# Values estimated by a neural network for materials that may not exist

We ran ML-DD-RSH-CAM on Te_{Se} in MgGa2Te2Se2 (C2, monoclinic) (remark: further charges may be stable) and found that its acceptor level (-/0) above E_v is 2.51 eV. We ran ML-DD-RSH-CAM on Cd_{Ag} in BaAgTeF (P4/nmm, tetragonal) (remark: further charges may be stable) and found that its acceptor level (-/0) above E_v is 2.45 eV. When P on N's site in BeCN2 (I-42d) is calculated with ML-r2SCAN with HSE06 band edges (remark: further charges may be stable), the acceptor level (-/0) above E_v is 4.56 eV. When N on Te's site in CaYCuTeSe2 (Cmcm) is calculated with ML-DD-RSH-CAM (remark: further charges may be stable), the acceptor level (-/0) above E_v is 0.15 eV. When C_{As} in MgGa2SnAs4 (I-42m, tetragonal) is calculated with ML-HSE (remark: further charges may be stable), the acceptor level (-/0) above E_v is 0.01 eV. When Co_{Al} in Al2Se3 (Cc, monoclinic) is calculated with ML-r2SCAN with HSE06 band edges (remark: further charges may be stable), the acceptor level (-/0) above E_v is 0.85 eV. We ran ML-r2SCAN+rVV10 with HSE06 band edges on N_{Se} in Zn3In2Se6 (R3, rhombohedral) (remark: further charges may be stable) and found that its acceptor level (-/0) above E_v is 0.35 eV. When Sc vacancy in Mg3Sc2Se6 (R3) is calculated with ML-r2SCAN+rVV10 with HSE06 band edges (remark: further charges may be stable), the acceptor level (-/0) above E_v is 0.54 eV. When Sn on Ga's site in Ga2O3 (Pna21) is calculated with ML-DD-RSH-CAM (remark: further charges may be stable), the acceptor level (-/0) above E_v is 5.62 eV. We ran ML-r2SCAN with HSE06 band edges on In_{Sn} in Ta2RuPtSn2 (I-42d, tetragonal) (remark: further charges may be stable) and found that its acceptor level (-/0) above E_v is 0.00 eV. We ran ML-r2SCAN with HSE06 band edges on Li_{Ca} in SrCaO2 (I41/amd, tetragonal) (remark: further charges may be stable) and found that its acceptor level (-/0) above E_v is 0.89 eV. We ran ML-r2SCAN+rVV10 with HSE06 band edges on P_{S} in TiS3 (P21/m, monoclinic) (remark: further charges may be stable) and found that its acceptor level (-/0) above E_v is 0.51 eV. We ran ML-HSE on Ga on Ge's site in Cu2CdGeSe3S (Cm) (remark: further charges may be stable) and found that its acceptor level (-/0) above E_v is 0.04 eV. We ran ML-r2SCAN+rVV10 with HSE06 band edges on Mg on Ga's site in InGaAlSb3 (Imm2) (remark: further charges may be stable) and found that its acceptor level (-/0) above E_v is 0.01 eV. When Cr_{Ba} in Ba2MgWO6 (Fm-3m, cubic) is calculated with ML-r2SCAN with HSE06 band edges (remark: further charges may be stable), the acceptor level (-/0) above E_v is 3.70 eV. We ran ML-r2SCAN+rVV10 with HSE06 band edges on Ge_{As} in InGaAs2 (P-4m2, tetragonal) (remark: further charges may be stable) and found that its acceptor level (-/0) above E_v is 0.03 eV. We ran ML-HSE on Li on Hg's site in Cu2HgSiTe3Se (Cm) (remark: further charges may be stable) and found that its acceptor level (-/0) above E_v is 0.03 eV. We ran ML-r2SCAN+rVV10 with HSE06 band edges on S_{Ag} in AgAsS2 (R-3, rhombohedral) (remark: further charges may be stable) and found that its acceptor level (-/0) above E_v is 0.78 eV. When Vac_{Cl} in Li7O2Cl3 (P-1, triclinic) is calculated with ML-r2SCAN+rVV10 with HSE06 band edges (remark: further charges may be stable), the acceptor level (-/0) above E_v is 4.84 eV. We ran ML-r2SCAN+rVV10 with HSE06 band edges on Pt on Cd's site in Al6CdGe3S13 (P63mc) (remark: further charges may be stable) and found that its acceptor level (-/0) above E_v is 1.25 eV. When O_{S} in pirquitasite (Ag2ZnSnS4) (I-4, tetragonal) is calculated with ML-HSE (remark: further charges may be stable), the acceptor level (-/0) above E_v is 1.89 eV. We ran ML-r2SCAN with HSE06 band edges on Mg vacancy in MgSb2 (P43212) (remark: further charges may be stable) and found that its acceptor level (-/0) above E_v is 0.45 eV. We ran ML-HSE on Cl_{O} in CaMgP2O7 (P-1, triclinic) (remark: further charges may be stable) and found that its acceptor level (-/0) above E_v is 4.72 eV. We ran ML-r2SCAN with HSE06 band edges on Li on Zn's site in ZnAlON (Pmc21) (remark: further charges may be stable) and found that its acceptor level (-/0) above E_v is 1.33 eV.